Within ML-r²SCAN, Ta$_{4}$VSbIr$_{5}$Pd (100) in F$\bar{4}$3m is found to have a work function of 4.4 eV.
The (20-1) surface of Hf2Nb6C5O4 in C2/m was studied in ML-r²SCAN, where its work function equals 3.7 eV.
Within ML-GGA-PBEsol, Ti$_{5}$Pd$_{25}$S$_{8}$ (001) in I4/m is found to have a work function of 5.2 eV.
Within ML-r²SCAN, Hf$_{9}$Re$_{4}$As (0001) in R$\bar{3}$ is found to have a work function of 3.6 eV.